ML-DFT-HSE06 gives KRbSc2S4O16 (C2/m) a predicted energy band gap of 6.44 eV. ML-DFT-HSE06 gives MgZr4Te2Rh2S10 (R-3m) a predicted energy band gap of 0.94 eV. ML-DFT-HSE06 gives MgZnTe4Se3 (P3112) a predicted energy band gap of 0.99 eV. ML-GW (G₀W₀@r²SCAN) gives CaGe4O9 (C2) a predicted energy band gap of 6.11 eV. ML-DFT-HSE06 predicts that Sr2Ag2ZnO2S2 (I4/mmm) has a predicted energy band gap of 1.68 eV. ML-DD-r²SCANH with spin-orbit coupling predicts that BaSc2Ge3O10 (P21/m) has a predicted energy band gap of 7.24 eV. ML-DFT-HSE06 predicts that Ca2Co(BO3)2 (C2) has a predicted energy band gap of 4.70 eV. ML-DD-r²SCANH with spin-orbit coupling gives RbBiSe2 (C2/c) a predicted energy band gap of 2.00 eV. ML-DFT-HSE06 gives Li2ThF6 (P321) a predicted energy band gap of 9.49 eV. ML-DFT-HSE06 predicts that BaCa2Sn2O7 (Cmc21) has a predicted energy band gap of 3.93 eV. ML-HSE06+D3 predicts that HgGa2SiSb4 (I-42m) has a predicted energy band gap of 0.47 eV. ML-DFT-HSE06 predicts that Ba2BiRuS6 (P63/mmc) has a predicted energy band gap of 0.25 eV. ML-DFT-HSE06 gives LuCrCl6 (C2) a predicted energy band gap of 4.05 eV. ML-DFT-HSE06 gives GeSbTe (P-6m2) a predicted energy band gap of 0.00 eV. ML-GW (G₀W₀@r²SCAN) predicts that DyVO2F4 (R-3m) (remark: 4f levels left out) has a predicted energy band gap of 6.64 eV. ML-DFT-HSE06 gives InAlTeS2 (P212121) a predicted energy band gap of 2.53 eV. ML-DFT-HSE06 predicts that Al3VO7 (R3) has a predicted energy band gap of 4.25 eV. ML-DFT-HSE06 predicts that C26H14Cl2Mo2O4 (P-1) has a predicted energy band gap of 2.76 eV. ML-DFT-HSE06 predicts that Ca18Zr8Cd4Si6N3O5 (Fm-3m) has a predicted energy band gap of 0.00 eV. ML-DFT-HSE06 gives ZnGa2SnP4 (Pc) a predicted energy band gap of 1.88 eV. ML-DFT-HSE06 gives RbLiMnSe2 (I-4m2) a predicted energy band gap of 3.28 eV. ML-GW (G₀W₀@HSE06) gives Na2Zn3N6 (P-4m2) a predicted energy band gap of 2.10 eV. ML-DFT-HSE06 gives In2NbO3 (P21/c) a predicted energy band gap of 0.00 eV. ML-DFT-HSE06 predicts that Ca5TeS4 (R-3m) has a predicted energy band gap of 1.61 eV.